These calculated values have been blurred a little, so none is exact

When the carbon–carbon complex (C_O–C_O) in HfO2 (Pca21) is calculated with approximate HSE (remark: the host may rearrange around C_O–C_O(+6); C_O–C_O(+6) may not be converged; C_O–C_O(+4) may not be converged; a level of C_O–C_O may be missing), the (6+/4+) defect level below the bottom of the conduction band is 4.46 eV.